Cu2K2NpSe4 [C2/m, no. 12]
functional: ML-r2SCAN
hole mass: 1.22 m0

BrClS2Sc2 [Pmm2, no. 25]
functional: ML-r²SCAN+rVV10
hole mass: 0.68 m0

P4N4F8 [P21/c]
functional: ML-r²SCAN+rVV10
hole mass: 6.5 m0

GaHTe [P-6m2]
functional: ML-r2SCAN
hole mass: 0.50 m0

BiCa2O6Sb [R-3, no. 148]
functional: ML-r2SCAN
hole mass: 1.13 m0

AsIn2PSe10Sn2 [C2, no. 5]
functional: ML-r²SCAN+rVV10
hole mass: 1.02 m0

Sm3NiGaS7 [P63]
functional: ML-r2SCAN
hole mass: 2.73 m0

CdCl4F3H4OPr [P2_1/c, no. 14]
functional: ML-r²SCAN+rVV10
hole mass: 4.5 m0

AgAs30Cd21Cs19Si7 [C2/m, no. 12]
functional: ML-r²SCAN+rVV10
hole mass: 1.52 m0

BaO5RuSn [R-3m, no. 166]
functional: ML-r2SCAN
hole mass: 3.14 m0

Br6Ca2Ge [P-31m, no. 162]
functional: ML-r²SCAN+rVV10
hole mass: 1.59 m0

Gd2MoO4 [I4_1/a, no. 88]
functional: ML-r2SCAN
hole mass: 3.7 m0

MgPd2F8 [C2/m]
functional: ML-r2SCAN
hole mass: 4.6 m0

C13H8F2O [C2/c, no. 15]
functional: ML-r²SCAN+rVV10
hole mass: 8.1 m0

HfPoS4 [P2/m, no. 10]
functional: ML-r²SCAN+rVV10
hole mass: 0.63 m0

CoLaMn6O16 [R-3m, no. 166]
functional: ML-r²SCAN+U
hole mass: 6.3 m0

C9H9ClN4O [Cmc2_1, no. 36]
functional: ML-r2SCAN
hole mass: 7.7 m0

HK2S4SbZn [P-1, no. 2]
functional: ML-r2SCAN
hole mass: 2.83 m0

C7H13N3O3 [P2_1, no. 4]
functional: ML-r2SCAN
hole mass: 9.1 m0

HPo2Ta [C2/m, no. 12]
functional: ML-r²SCAN+rVV10
hole mass: 0.60 m0

Cd4K7NaO32S8 [P1, no. 1]
functional: ML-r2SCAN
hole mass: 19.1 m0

La7Ta3W4O30 [R3]
functional: ML-r²SCAN, averaged at 300 K, over all directions
avg. m_h*: 7.3 m0

CrO24P6Sb3 [R3, no. 146]
functional: ML-r²SCAN+U
hole mass: 24.5 m0

As2BaHO11PtSb [Pc, no. 7]
functional: ML-r2SCAN
hole mass: 5.0 m0

O4SeTe [Cc, no. 9]
functional: ML-r2SCAN
hole mass: 2.41 m0

AlBr6CdLi [P312, no. 149]
functional: ML-r²SCAN+U+rVV10
hole mass: 2.42 m0

C21H28Br2O6 [P1, no. 1]
functional: ML-r²SCAN+rVV10
hole mass: 15.1 m0

Bi2Rb4Zn [C222_1, no. 20]
functional: ML-r²SCAN+rVV10
hole mass: 2.30 m0

F14HfK3Na2Pb [R3m, no. 160]
functional: ML-r2SCAN
hole mass: 17.2 m0

Gd3NbO7 [C222_1, no. 20]
functional: ML-r2SCAN
hole mass: 2.17 m0

C6H8O4Zn [P-1]
functional: ML-r²SCAN+rVV10
hole mass: 7.4 m0

Ag2Cl8Cu2IK5 [P-1, no. 2]
functional: ML-r²SCAN+rVV10
hole mass: 6.0 m0